Estimates, from a fitted model

Table. ML-estimated band gap energy [eV].
KLaS1.9Se0.1 | 3.61
C2/m Ta2Pd0.9Bi0.1S6 | 0.74
Al0.94In0.06As | 2.24
RuP0.75As0.25S | 1.14
Pd0.75W0.25S2 | 1.25
SiSe1.95S0.05 | 1.88
Cs4 Fe1 Se3 | 2.06
As1 O4 Sc1 | 5.57
SrCuSeBr | 2.52
CeY3Te0.8S5.2 | 1.70
Cr0.1Li4.9O6Te | 3.19
Gd2 O5 Zn2 | 4.14
Ag1 Ge1 S4 Y1 | 2.61
NaGaV2S6 | 1.31
monoclinic AgCd0.1Zn0.9InTe3 (Cm) | 1.26
Ce3 Cs10 P10 S36 | 2.38
Hf0.12Ti0.88Se2 | 0.08
CsSnI0.5Br2Cl0.5 | 1.73
RbCaCl3 | 7.86
Ga4Sb4HgO | 0.48
monoclinic C2 Ga4 O4 S3 (C2/c) | 3.49
BaMg2As2 | 1.55
monoclinic Ag1 K3 Se12 V2 (P2_1/c) | 1.16
Zn0.3Hg0.7Te | 0.28